{"compound": "Tl3GaC2O7", "space_group": "P21/c", "method": "ML-HSE06 hybrid DFT", "electronic contribution to the dielectric constant": 3.75}